These calculated values have been blurred a little, so none is exact.

Approximate PBE0 pair binding energy (energy cost of separating the pair) for N_O (q = +3) + Sc_Zr (q = -1) ⇌ (N_O-Sc_Zr) (q = +2) for N on O's site next to Sc on Zr's site in monoclinic ZrO2 (P21/c) (remark: the host may rearrange around N_O(+3)): 0.8 eV.
Approximate r²SCAN predicts the pair binding energy (energy cost of separating the pair) for Cl_O (q = +1) + Cu_Zn (q = 0) ⇌ (Cl_O-Cu_Zn) (q = +1) for the (Cu_Zn–Cl_O) defect complex in B4 ZnO to be 0.41 eV.
The approximate r²SCAN number for the pair binding energy (energy cost of separating the pair) for S_N (q = +1) + Zr_Al (q = -1) ⇌ (S_N-Zr_Al) (q = 0) of the (Zr_Al–S_N) defect complex in 2H-AlN is 1.35 eV.
Applied to the (Va_Ga–C_As) defect complex in cubic GaAs (remark: C_As–v_Ga(0) can rearrange into a lower defect; the host may rearrange around C_As–v_Ga(0); C_As–v_Ga can rearrange into a lower defect; v_Ga can rearrange into a lower defect), approximate HSE gives the pair binding energy (energy cost of separating the pair) for C_As (q = -1) + Va_Ga (q = 0) + h⁺ ⇌ (C_As-Va_Ga) (q = 0) as 0.06 eV.
For the (Si_C–Cl_C) defect complex in 4H-SiC, we find the approximate HSE pair binding energy (energy cost of separating the pair) for n-type limit, E_F = E_c to be about 0.28 eV.
The predicted pair binding energy (energy cost of separating the pair) for Va_O (q = 0) + Va_O (q = +1) ⇌ (Va_O-Va_O) (q = +1) for the (Va_O–Va_O) defect complex in rhombohedral perovskite AlLaO3, using approximate r²SCAN, is about 0.14 eV.
The approximate r²SCAN data give the pair binding energy (energy cost of separating the pair) for Sn_Ga (q = +1) + Va_Ga (q = -3) ⇌ (Sn_Ga-Va_Ga) (q = -2) for Sn on Ga's site next to a vacancy of Ga in wurtzite GaN (P63mc) as about 1.49 eV.
The entry for F on O's site next to F on O's site in MgO (Fm-3m) records the approximate r²SCAN pair binding energy (energy cost of separating the pair) for F_O (q = +1) + F_O (q = +1) ⇌ (F_O-F_O) (q = +2) as -0.55 eV.
